Calculated results with some random noise added

With approximate HSE06, we obtain for the nearest-neighbour configuration of Al occupying one Si site and one F atom in an interstitial position in α-quartz SiO2 (remark: Al_Si–F_i can rearrange into a lower defect; F_i can rearrange into a lower defect) a binding energy for E_F pinned at the conduction band's bottom of -1.15 eV. Calculations on Sn on Hf's site next to Y on Hf's site in monoclinic HfO2 with approximate HSE06 yield a binding energy (positive if they attract) (Sn_Hf(0) + Y_Hf(-1) → Sn_Hf–Y_Hf(-1)) of -0.19 eV. Calculations on aluminum replacing a silicon atom paired with an arsenic atom occupying a silicon site in 4H-SiC with approximate HSE06 yield a binding energy (positive if they attract) (Al_Si(-1) + As_Si(+1) → Al_Si–As_Si(0)) of 0.3 eV. Calculations on the S_N-S_N complex in wurtzite AlN with approximate HSE06 yield a transition level below conduction band (+2/+1) of 0.4 eV. Calculations on a complex of Ga substituting for Hf and a W atom occupying a Hf site in HfZrO4 in Pc (an ordered alloy) with approximate HSE06 (remark: a level of Ga_Hf–W_Hf may be missing) yield a charge-conserving binding energy for Ga_Hf(-1) + W_Hf(0) → Ga_Hf–W_Hf(-1) of 0.14 eV. With approximate HSE06, we obtain for a single N vacancy and the B_N substitutional defect side by side in h-BN (remark: B_N–v_N(-2) has rearranged away from the named sites) a binding energy (positive if they attract) (B_N(-1) + v_N(-1) → B_N–v_N(-2)) of 0.96 eV. Calculations on Sn substituting for Ga adjacent to F at an interstitial site in wurtzite GaN in P63mc with approximate HSE06 (remark: F_i can rearrange into a lower defect) yield a binding energy of the neutral pair of 3.52 eV. Calculations on Ga occupying one Al site paired with C on the O sublattice at nearest-neighbour distance in α-Al2O3 with approximate HSE06 yield a (0/-1) level measured from the valence band maximum of 4.14 eV. With approximate HSE06, we obtain for In in place of one Ga atom paired with Zr at a Ga site in monoclinic Ga2O3 a binding energy for In_Ga(0) + Zr_Ga(+1) → In_Ga–Zr_Ga(+1) of 0.39 eV. Calculations on the first-neighbour pair formed by a single Hf atom replacing Y and Si on the Y sublattice in bixbyite Y2O3 with approximate HSE06 yield a complex binding energy for total charge 0 of 0.63 eV. Calculations on the N_O-Si_Hf complex in hafnon, HfSiO4 with approximate HSE06 yield a binding energy (positive if they attract) (N_O(-1) + Si_Hf(-2) → N_O–Si_Hf(-3)) of -0.12 eV. Calculations on the +2 state of interstitially diffusing Mn in La2O3 (hexagonal, unpaired electrons: 5) with approximate HSE06 (remark: The lowest form's or the saddle's largest moves, in the smaller cell and then in HSE06, add up to over 0.8 Å, so HSE06's value is less sure) yield a migration barrier (within the (0 0 1) plane) of 0.32 eV. Calculations on the Si_Ga-V_As complex in zinc-blende GaAs with approximate HSE06 (remark: Si_Ga–v_As can rearrange into a lower defect; v_As can rearrange into a lower defect) yield a binding energy (positive if they attract) (Fermi level at mid-gap) of 0.32 eV. Calculations on one As atom in place of a host Si atom in the first coordination shell of a single As atom replacing Si in diamond cubic Si in Fd-3m with approximate HSE06 yield a defect-pair binding energy for As_Si(+1) + As_Si(+1) + 2 e⁻ → As_Si–As_Si(0) of -0.09 eV. Calculations on Cl on S's site next to P on S's site in 2H-MoS2 in P63/mmc with approximate HSE06 yield a pair binding energy at total charge -1 of 0.03 eV. Calculations on the 1NN complex of one Y atom in place of a host Zr atom with the Y-on-Zr substitution in m-ZrO2 with approximate HSE06 (remark: the host may rearrange around Y_Zr–Y_Zr(+2); the host may rearrange around Y_Zr(+1)) yield a complex binding energy, Y_Zr(+1) + Y_Zr(+1) → Y_Zr–Y_Zr(+2) of 1.02 eV. Calculations on a vacant zinc site paired with a vacancy on the zinc site in zincite (ZnO) with approximate HSE06 (remark: the host may rearrange around v_Zn–v_Zn(0); the host may rearrange around v_Zn–v_Zn(-1)) yield a ε(0/-1) above the valence band maximum of 0.35 eV.